Estimates for ideal, clean interfaces

crystal & functional & remark & ideal work of separation [J/m²] \\
\hline
I4_1/a SrMoO4(112) with a Pm-3m Sr3BiN(100) overlayer & surrogate r²SCAN+rVV10 & - & 0.86 \\
P-3m1 Ge2Sb2Te5(0001) with a P6_3/mmc Ru(0001) overlayer & surrogate r²SCAN+rVV10 & this method failed a lab check: work of separation & 2.03 \\
P-62m CaP(10-10) with a P-62m TaN(10-10) overlayer & surrogate r²SCAN+rVV10 & this method failed a lab check: work of separation & 2.88 \\
P-3m1 TiSe2(0001) with a Pm-3m MgPd(100) overlayer & surrogate r²SCAN+rVV10 & - & 1.67 \\
ε-TaN-structured TaN(10−11) with a Ni(001) overlayer & surrogate r²SCAN+rVV10 & this method has passed no lab check, and failed one on pairs that react & 3.81 \\
Fm-3m TbAs(100) with a P6_3mc MoN(10-10) overlayer & surrogate r²SCAN+rVV10 & - & 2.17 \\
N-terminated Ta2N(−12−11) with a Zr(0001) overlayer & surrogate r²SCAN+rVV10 & this method has passed no lab check, and failed one on pairs that react & 4.74 \\
Fm-3m SrO(100) with a P6_3/mmc C(0001) overlayer & surrogate r²SCAN+rVV10 & this method failed a lab check: work of separation & 0.37 \\
Li3PO4(110) with a Ba(110) overlayer & surrogate r²SCAN+rVV10 & this method failed a lab check: a work of adhesion's change between two substrates & 0.49 \\
I4/mmm SnF4(001) with a F-43m BeTe(100) overlayer & surrogate r²SCAN+rVV10 & - & 1.24 \\
I4/mmm OsAl2(101) on I-42d SiO2(100) & surrogate r²SCAN+rVV10 & - & 2.23 \\
P-3c1 Mg4Nb2O9(0001) with a Pmmn Cu3Al(100) overlayer & surrogate r²SCAN+rVV10 & this method failed a lab check: work of separation & 0.84 \\
Fd-3m LiGa(100) with a P6/mmm NdGa2(0001) overlayer & surrogate r²SCAN+rVV10 & - & 1.91 \\
P6_3/mmc LaSeF(0001) with a P6_3/mmc Sr(0001) overlayer & surrogate r²SCAN+rVV10 & this method failed a lab check: work of separation & 1.18 \\
Im-3m Ra(100) on P-6m2 TaN(10-10) & surrogate r²SCAN+rVV10 & - & 1.37 \\
R3m MoS2(0001) with a R-3m CuAlO2(01-12) overlayer & surrogate r²SCAN+rVV10 & - & 0.48 \\
Fm-3m HfN(100) with an I4/mmm NbPd3(101) overlayer & surrogate r²SCAN+rVV10 & - & 2.73 \\
P4/nmm AgLaOS(001) with a F-43m GaN(100) overlayer & surrogate r²SCAN+rVV10 & - & 2.32 \\
Cmc2_1 BaZnF4(010) with a P-6m2 MoC(10-10) overlayer & surrogate r²SCAN+rVV10 & this method failed a lab check: work of separation & 0.44 \\
Fm-3m RbH(110) with a Pnma CaZrO3(010) overlayer & surrogate r²SCAN+rVV10 & - & 1.31 \\
Fm-3m RbF(100) with a P4/nmm CaHCl(001) overlayer & surrogate r²SCAN+rVV10 & - & 0.22 \\
C2/c LiTa3O8(110) with a Pnnm NiSb2(010) overlayer & surrogate r²SCAN+rVV10 & this method failed a lab check: work of separation & 0.4 \\
Fm-3m NaI(100) with a Pnma Ir2Si(010) overlayer & surrogate r²SCAN+rVV10 & this method failed a lab check: work of separation & 0.59 \\
P63/mmc C(0001) on P42/mnm CrO2(100) & surrogate r²SCAN+rVV10 & - & 0.5 \\